In place of calculations or measurements, all entries below give a machine-learned model's estimate of what the named method would yield. Some random noise has been added.

Density functional theory with ML-estimated r2SCAN puts the bulk-to-interface segregation energy for the Mg-on-Si substitution located at the Si(111)/Ni3Ge boundary (remark: an idealized interface) at -2.92 eV.
With the ML-estimated r2SCAN functional, the energy of segregation (dopant at the optimal interface site minus dopant in the semiconductor) for one Ru atom in an interstitial position at the interface of Os (hcp) on Si(001) (remark: an idealized interface) works out to -3.0 eV.
In the case of the ErSi (CrB type)/Ge(110) interface with a single P atom replacing Ge (remark: an idealized interface), the bulk-to-interface transfer energy (dopant energy at the best interface site minus that in the semiconductor) from ML-estimated r2SCAN is -1.4 eV.
Evaluating the interface segregation energy for the N_Si substitutional defect at the V3Si/SiGe(001) interface (remark: an idealized interface) with ML-estimated r2SCAN gives -3.6 eV.
The dopant segregation energy (best interface site relative to the semiconductor interior, negative if the interface is preferred) that ML-estimated r2SCAN assigns to a single Pd interstitial at the interface of Ge(001) with an overlayer of C49-TiSi2 (C49) (remark: an idealized interface) is -1.95 eV.
The ML-estimated r2SCAN result for the best-site segregation energy (interface minus semiconductor interior) of a single Cr interstitial located at the Si(001)/ScGe boundary (remark: an idealized interface) is -2.11 eV.
For the As_Si substitutional defect at the Si(001) face beneath a layer of LaSn3 (remark: an idealized interface), the segregation energy (energy change on moving the dopant from inside the semiconductor to its most stable interface site) expected from ML-estimated r2SCAN is about -1.2 eV.
Turning to substitutional Ga on the Si site at the junction of V3Ge and Si(111) (remark: an idealized interface), the ML-estimated r2SCAN minimum segregation energy (interface minus semiconductor interior, at the most favourable site) amounts to about -0.8 eV.
The segregation energy per atom (most stable interface position minus a position inside the semiconductor) that ML-estimated r2SCAN assigns to Sc at an interstitial site in the interfacial region of V5Si3/Ge(001) (remark: an idealized interface) is -3.11 eV.
